Surrogate-model predictions

With estimated HSE06, we obtain for the -1 state of diffusing Ga interstitials in Si (diamond-cubic) a diffusion barrier of 0.9 eV.
Calculations on B on C's site next to Ge on C's site in 3C-SiC with ML-predicted HSE06 yield a binding energy (attraction positive) for B_C(-1) + Ge_C(0) → B_C–Ge_C(-1) of 0.05 eV.